# Values estimated by a neural network for real and hypothetical materials (not simulated directly)

β-Al$_{0.25}$In$_{0.25}$Ga$_{1.5}$O$_3$/β-AlGaO$_3$ heterostructure (substrate: β-Al$_{1.25}$Ga$_{0.75}$O$_3$(001)) by an ML model of a dielectric-dependent hybrid + spin-orbit coupling (remark: this method failed a lab check) → ΔE$_v$ (β-Al$_{0.25}$In$_{0.25}$Ga$_{1.5}$O$_3$ relative to β-AlGaO$_3$) 0.2 eV
Ti2MnGaRu2 (P63/mmc) by ML-r²SCAN → heat of formation -0.5 eV atom⁻¹